Within an ML model of a learned potential, amorphous Si81Al11Sc8 oxynitride with 10% N is found to have a ρ_mass of 2.44 g cm⁻³. AgTi17Y2S24 (space group #59) was studied in ML-hybrid DFT (HSE06), where its predicted VBM–CBM gap equals 0.00 eV.